Neural-network predictions for possibly hypothetical materials (not simulated directly)

Al$_{0.1875}$Ga$_{0.8125}$As$_{0.0625}$Sb$_{0.9375}$/InAlSb (In content 50%) heterostructure, pseudomorphic on InP(001) by ML-HSE06+SOC (remark: this method failed a lab check) => electron barrier from Al$_{0.1875}$Ga$_{0.8125}$As$_{0.0625}$Sb$_{0.9375}$ into In$_{0.5}$Al$_{0.5}$Sb -0.11 eV
In$_{0.625}$Al$_{0.0625}$Ga$_{0.3125}$P/CdSSe (Se content 12.5%) heterostructure, pseudomorphic on In$_{0.1875}$Ga$_{0.8125}$As(110) by ML-HSE06+SOC (remark: this method failed a lab check) => electron barrier from In$_{0.625}$Al$_{0.0625}$Ga$_{0.3125}$P into CdS$_{0.875}$Se$_{0.125}$ -0.52 eV
AlAs/AlAsSb (Sb content 81.25%) heterostructure, pseudomorphic on AlAs$_{0.8125}$Sb$_{0.1875}$(001) by ML-HSE06+SOC (remark: this method failed a lab check) => electron barrier from AlAs into AlAs$_{0.1875}$Sb$_{0.8125}$ 0.08 eV
SiGe (Ge content 21.875%)/Si$_{0.125}$Ge$_{0.84375}$Sn$_{0.03125}$ heterostructure, pseudomorphic on Si$_{0.25}$Ge$_{0.75}$(001) by ML-HSE06+SOC (remark: this method failed a lab check) => electron barrier from Si$_{0.78125}$Ge$_{0.21875}$ into Si$_{0.125}$Ge$_{0.84375}$Sn$_{0.03125}$ 0.57 eV
In$_{0.6875}$Al$_{0.3125}$As$_{0.3125}$P$_{0.6875}$/InAlAs (In content 43.75%) heterostructure, pseudomorphic on GaAs(001) by ML-HSE06+SOC (remark: this method failed a lab check) => electron barrier from In$_{0.6875}$Al$_{0.3125}$As$_{0.3125}$P$_{0.6875}$ into In$_{0.4375}$Al$_{0.5625}$As 0.05 eV
InAlAs (In content 18.75%)/GaAs heterostructure, pseudomorphic on AlP$_{0.625}$Sb$_{0.375}$(110) by ML-HSE06+SOC (remark: this method failed a lab check) => electron barrier from In$_{0.1875}$Al$_{0.8125}$As into GaAs -0.37 eV
GaAs0.125P0.875/In0.125Ga0.875P on GaP(110) by ML-HSE06+SOC (remark: this method failed a lab check) => electron barrier from GaAs$_{0.125}$P$_{0.875}$ into In$_{0.125}$Ga$_{0.875}$P -0.07 eV
AlP/In$_{0.1875}$Ga$_{0.8125}$P$_{0.6875}$Sb$_{0.3125}$ heterostructure, pseudomorphic on Al$_{0.5625}$Ga$_{0.4375}$As(110) by ML-HSE06+SOC (remark: this method failed a lab check) => electron barrier from AlP into In$_{0.1875}$Ga$_{0.8125}$P$_{0.6875}$Sb$_{0.3125}$ 0.43 eV
CdSe0.3125Te0.6875/InP0.625Sb0.375 on CdTe(001) by ML-HSE06+SOC (remark: this method failed a lab check) => electron barrier from CdSe$_{0.3125}$Te$_{0.6875}$ into InP$_{0.625}$Sb$_{0.375}$ -0.45 eV
Si0.4375Ge0.5625/ZnS0.6875Se0.25Te0.0625 on Zn0.875Cd0.125Se(001) by ML-HSE06+SOC (remark: this method failed a lab check) => electron barrier from Si$_{0.4375}$Ge$_{0.5625}$ into ZnS$_{0.6875}$Se$_{0.25}$Te$_{0.0625}$ 0.24 eV
In$_{0.5625}$Al$_{0.0625}$Ga$_{0.375}$As/InAsP (P content 31.25%) heterostructure, pseudomorphic on In$_{0.375}$Al$_{0.625}$As(001) by ML-HSE06+SOC (remark: this method failed a lab check) => electron barrier from In$_{0.5625}$Al$_{0.0625}$Ga$_{0.375}$As into InAs$_{0.6875}$P$_{0.3125}$ -0.06 eV
GaSb/In$_{0.6875}$Ga$_{0.3125}$As$_{0.4375}$Sb$_{0.5625}$ heterostructure, pseudomorphic on In$_{0.4375}$Ga$_{0.5625}$As(001) by ML-HSE06+SOC (remark: this method failed a lab check) => electron barrier from GaSb into In$_{0.6875}$Ga$_{0.3125}$As$_{0.4375}$Sb$_{0.5625}$ -0.59 eV
GeSn (Sn content 12.5%)/Hg$_{0.0625}$Mg$_{0.9375}$S$_{0.5625}$Se$_{0.4375}$ heterostructure, pseudomorphic on GaAs$_{0.5}$Sb$_{0.5}$(001) by ML-HSE06+SOC (remark: this method failed a lab check) => electron barrier from Ge$_{0.875}$Sn$_{0.125}$ into Hg$_{0.0625}$Mg$_{0.9375}$S$_{0.5625}$Se$_{0.4375}$ 0.63 eV
Si$_{0.75}$Ge$_{0.15625}$Sn$_{0.09375}$/SiGe (Ge content 50%) heterostructure, pseudomorphic on Si$_{0.5}$Ge$_{0.5}$(001) by ML-HSE06+SOC (remark: this method failed a lab check) => electron barrier from Si$_{0.75}$Ge$_{0.15625}$Sn$_{0.09375}$ into Si$_{0.5}$Ge$_{0.5}$ 0.13 eV
GaSb/Cd$_{0.9375}$Mg$_{0.0625}$S$_{0.75}$Te$_{0.25}$ heterostructure, pseudomorphic on GaSb(001) by ML-HSE06+SOC (remark: this method failed a lab check) => electron barrier from GaSb into Cd$_{0.9375}$Mg$_{0.0625}$S$_{0.75}$Te$_{0.25}$ -0.45 eV
Si0.875Ge0.03125Sn0.09375/Ge on GaAs(001) by ML-HSE06+SOC (remark: this method failed a lab check) => electron barrier from Si$_{0.875}$Ge$_{0.03125}$Sn$_{0.09375}$ into Ge 0.48 eV